## K2MoO3(SeO3) (P213)
ML-DFT (r2SCAN) results
valence-band hole effective mass: 22 mₑ

## Ba6Nb2O11 (Pmmm)
ML-DFT (r2SCAN) results
remark: without LO-TO splitting
highest Γ-point phonon frequency: 769 cm⁻¹

## DyMnCo4 (P63mc)
ML-DFT (r2SCAN) results
elastic shear modulus: 41 GPa

## CeSiO4 (I41/amd), (107) surface
ML-DFT (r2SCAN) results
VBM depth below vacuum: 7.2 eV

## Ga5Fe18B10Pd12 (P-42m)
ML-DFT (r2SCAN) results
bulk modulus K: 184 GPa

## VNi3Sc12 (P4/mmm)
ML-DFT (r2SCAN) results
predicted energy band gap: 0.0 eV

## Pd3P on AlGaSb2(110)
ML-r²SCAN with HSE06 band edges results
remark: this method failed a lab check
ΦBn: 0.5 eV

## KNaGa2O(BO3)2 (P-31c)
ML-DFT (r2SCAN) results
high-frequency relative permittivity: 2.5

## TeMn7Mg8Se8S8 (R3m), (11-20) surface
ML-DFT (r2SCAN) results
work function φ: 4.9 eV

## Sn2MnSe3 (Pnma)
ML-hybrid DFT (HSE06) results
predicted energy band gap: 1.1 eV

## Rh3Al/ZrO2
ML-DFT (r2SCAN) results
remark: a learned potential made the glass
unrelaxed work of separation: 2.1 J m⁻²

## Cd (0001) on a rock salt-type LiF (001) substrate
ML-r²SCAN+rVV10 results
remark: this method failed a lab check
interfacial cleavage energy: 0.3 J m⁻²